Within ML-r²SCAN, Mg9In5 (space group R-3) is found to have a shear modulus of 17.2 GPa.
amorphous HfMgO3 on Ge7Sn was studied in ML-r2SCAN with hybrid band edges (remark: a learned potential made the glass; this method failed a lab check), where its electron barrier equals 3.26 eV.
Within ML-r2SCAN+rVV10, a stack of two CuTe2I monolayers (remark: this method failed a lab check) is found to have a work of separation of 0.301 J/m².
Ca2 O6 Pa1 Y1 (space group R3) was studied in ML-r²SCAN, where its electronic permittivity by r2SCAN equals 3.80.
Hf4Rh7Ge6 (space group Im-3m) was studied in ML-r²SCAN, where its plasma frequency equals 2.19 eV.
Hf1 Os2 (space group I41/amd) was studied in ML-r2SCAN+rVV10, where its bulk modulus equals 282 GPa.
Within ML-r2SCAN with HSE06 band edges, the Zr_Y defect in O7 S3 Si2 Y4 (space group I41/amd) (remark: further charges may be stable) is found to have a transition level above valence band (0/-1) of 3.26 eV.
Within ML-r²SCAN, In1 Ir6 Na2 O17 Os1 (space group C2/m) is found to have an electronic permittivity by r2SCAN of 12.2.
Fm-3m PaN(110)/I4/mmm Nd2O2Te(103) was studied in ML-r2SCAN+rVV10 (remark: this method failed a lab check), where its work of separation equals 1.46 J/m².
Within ML-r2SCAN+rVV10, R-3m Ba2NF(10-14)/R-3c Ba3W2O9(11-23), coincidence cell 3 (remark: this method failed a lab check) is found to have a work of separation of 0.70 J/m².
Within ML-r²SCAN, the (0001) surface of Pd3C2Te (space group P63/mmc) is found to have a work function of 4.69 eV.
Within ML-r²SCAN, Eu1 Si6 (space group Cmcm) is found to have a mean linear thermal expansion at 300 K of 11.6 ppm/K.
Within ML-r2SCAN with HSE06 band edges, ScRh3 on F-terminated diamond(001) (remark: this method failed a lab check) is found to have an electron barrier of 0.77 eV.
R-3m SrCN2(01-12) on I-4 ZnIn2Se4(100) was studied in ML-r2SCAN+rVV10 with HSE06 band edges, where its valence offset (film less substrate) equals 1.11 eV.
amorphous Si55Mg45 oxide was studied in ML-HSE (remark: a learned potential made the glass), where its estimated gap with tail states equals 5.43 eV.
Within ML-r2SCAN+rVV10, a (10-2)-oriented surface of Hg1 Sb1 Sn3 Ti1 (space group P21/m) is found to have a surface energy of 0.58 J/m².
Rb3NpO4(OH)2·H2O (space group P21/c) was studied in ML-r²SCAN, where its formation energy equals -1.89 eV per atom.
Within ML-r²SCAN, the (01-12) surface of RbSb7 (space group R-3m) is found to have a surface energy of 0.28 J/m².
Pt9 Sn2 Te9 Ti4 (space group P-3m1) was studied in ML-r²SCAN, where its plasma frequency equals 1.82 eV.
Within ML-r²SCAN, Eu2 Re6 Te11 (space group R-3c) is found to have an electron effective mass of 1.69 electron masses.
the In0.0625Al0.9375As0.6875Sb0.3125/In0.125Al0.0625Ga0.8125As heterojunction grown on CdS0.625Se0.375(110) was studied in ML-HSE06 with spin–orbit coupling (remark: this method failed a lab check), where its hole barrier from the first layer into the second equals -0.18 eV.
A (210)-oriented surface of Ba1 Pt1 Sr1 (space group P213) was studied in ML-r2SCAN+rVV10, where its surface energy equals 0.58 J/m².
Within ML-r2SCAN+rVV10, AlHfPSiOx glass (Al:Hf:P:Si = 48:20:20:12) (remark: a learned potential made the glass) is found to have a formation energy of -3.12 eV/atom.
Within an ML model of a learned potential, SiMgLaSrOx glass (Si:Mg:La:Sr = 48:24:24:4) is found to have a density of 3.75 g/cm³.
A (0001)-oriented surface of As10 Ca7 Sr12 Te10 Zn6 (space group P-3m1) (from the bulk band edges) was studied in ML-r2SCAN+rVV10, where its ionization energy equals 4.71 eV.
P3221 SiO2(10-10) on P21/c La2SiO5(10-1) was studied in ML-r2SCAN+rVV10 with HSE06 band edges, where its valence offset (film less substrate) equals -1.45 eV.
the Pt3Sn(111)–ML PbI2 interface was studied in ML-r2SCAN+rVV10, where its unrelaxed work of separation equals 0.34 J/m².
the CaSnO3/PbSnO3 heterojunction grown on LaAl0.25Sc0.75O3(001) was studied in an ML model of a dielectric-dependent hybrid with spin–orbit coupling (remark: this method failed a lab check), where its electron barrier from the first layer into the second equals -0.39 eV.
Within ML-r2SCAN+rVV10, Pm-3m ScPd3(110)/Pmc21 InGaN2(100) [wurtzite (11-20)] (remark: this method failed a lab check) is found to have a work of separation of 2.53 J/m².
Within ML-r²SCAN, B1 Ba1 Li1 S3 (space group P21/c) is found to have an electron effective mass of 1.00 electron masses.
Within ML-r2SCAN+rVV10 with HSE06 band edges, the F_S defect in Pt1 S2 (space group P-3m1) (in the growth that favours it most) (remark: further charges may be stable) is found to have a formation energy with Fermi level in mid gap of 1.15 eV.
I41/a SrWO4(001) on Im-3m Ta(110), fit 2 was studied in ML-r2SCAN+rVV10 (remark: this method failed a lab check), where its work of separation equals 2.08 J/m².